Source of all values: a machine-learned model estimating the named method's output, not calculations or measurements. Some random noise has been added.

The interface segregation energy (referenced to the dopant inside the semiconductor, negative if the best interface site attracts it) obtained with ML-predicted r2SCAN meta-GGA for the Ag_i defect at an interface site in the Ba/Si(001) stack (remark: an idealized interface) is about -3.6 eV.
Within ML-predicted r2SCAN meta-GGA, the energy of segregation (dopant at the optimal interface site minus dopant in the semiconductor) for the gallium-on-Si substitution at the TaB2/SiGe(110) interface (remark: an idealized interface) comes to -0.8 eV.
According to ML-predicted r2SCAN meta-GGA, the dopant segregation energy for an interface between Zr2Si (relaxed from COD 2310931) and SiGe(110) containing a single silver interstitial (remark: an idealized interface) equals about -1.99 eV.
We report the ML-predicted r2SCAN meta-GGA minimum segregation energy (interface minus semiconductor interior, at the most favourable site) for an interstitial chromium atom at the interface between Ta and SiGe(001) (remark: an idealized interface) as -2.3 eV.
For Cu2As on Si(001) with interstitial chromium at the interface (remark: an idealized interface), we find the ML-predicted r2SCAN meta-GGA bulk-to-interface segregation energy to be -1.5 eV.
The interfacial dopant segregation energy that ML-predicted r2SCAN meta-GGA assigns to a single magnesium atom replacing Ge placed at the Ni2Si-on-Ge(111) interface (remark: an idealized interface) is -2.5 eV.
The predicted segregation energy for the Pt3Si/SiGe(110) heterointerface hosting one molybdenum atom in an interstitial position (remark: an idealized interface), using ML-predicted r2SCAN meta-GGA, is -2.1 eV.
Evaluating the dopant segregation energy (best interface site relative to the semiconductor interior, negative if the interface is preferred) for boron at an interstitial site at the junction of NiGe (MnP type) and Si(110) (remark: an idealized interface) with ML-predicted r2SCAN meta-GGA gives -3.3 eV.
Within ML-predicted r2SCAN meta-GGA, the bulk-to-interface segregation energy for Er on Si(110) with tellurium on the Si sublattice at the interface (remark: an idealized interface) comes to -2.5 eV.
If you need the bulk-to-interface segregation energy for the V (bcc)/Si(110) interface with an interstitial chromium atom (remark: an idealized interface), ML-predicted r2SCAN meta-GGA gives -2.6 eV.
The short answer is that the ML-predicted r2SCAN meta-GGA interfacial segregation energy (energy at the preferred interface site, taking the semiconductor interior as zero) for bismuth at a site normally held by Si at an interface site in the Na/Si(001) stack (remark: an idealized interface) is about -2.76 eV.
For the segregation energy for one carbon atom in place of a host Si atom at the plane of contact between K and Si(001) (remark: an idealized interface), the ML-predicted r2SCAN meta-GGA value is about 0.0 eV.
